Learned estimates of DFT results for known or invented materials

Compound, Space group, Functional, Separation between the lowest conduction band and the next one of the same spin [eV]
MgMn2MoO6, R-3m, ML-r²SCAN+U, 0.18
Fe2Mg3O18S6, R-3c, ML-r²SCAN+U, 0.01
FMnO4Se, P-1, ML-r²SCAN+U, 0.48
Cr2O13SeTi2Zr2, P-1, ML-r²SCAN+U, 0.12